{"compound": "Ag(K) alloy at 450 K", "method": "ML-DFT-r2SCAN", "ΔG_seg at grain boundaries [eV]": -0.88}
{"compound": "GeAsP", "space_group": "P2₁, monoclinic", "method": "ML-DFT-HSE06", "predicted electronic band gap [eV]": 1.49}
{"compound": "K₆Ta₃Nb₃O₂₄Fe₄", "space_group": "Pmc2₁, orthorhombic", "method": "ML-DFT-r2SCAN", "shear modulus μ [GPa]": 77}
{"compound": "interface of β-Al₀.₇₅In₀.₅Ga₀.₇₅O₃ with β-Al₁.₂₅Ga₀.₇₅O₃ (substrate: β-Al₀.₇₅Ga₁.₂₅O₃(010))", "method": "an ML model of a dielectric-dependent hybrid + SOC", "remark": "this method failed a lab check", "CBO (second layer relative to the first layer) [eV]": 1.50}
{"compound": "glassy Si₀.₄₃B₀.₃₈N₀.₁₂O₀.₀₇ (ρ = 2.638 g/cm³)", "method": "ML-r²SCAN+rVV10", "remark": "a learned potential made the glass", "formation energy per atom [eV per atom]": -0.23}
{"compound": "Al₂GaPr₂Ge", "space_group": "Pmm2, orthorhombic", "method": "ML-r²SCAN+rVV10", "shear modulus μ [GPa]": 60}
{"compound": "(10-14) Hf₂CN surface", "space_group": "R-3m, rhombohedral", "method": "ML-DFT-r2SCAN", "ΔE_H* (r2SCAN) [eV]": 0.15}
{"compound": "interface of Zn₀.₆₂₅Cd₀.₃₇₅Se with Al₀.₉₃₇₅Ga₀.₀₆₂₅As₀.₅₆₂₅Sb₀.₄₃₇₅ (substrate: Ge(110))", "method": "ML-HSE06 + SOC", "remark": "this method failed a lab check", "CBO (second layer relative to the first layer) [eV]": 0.26}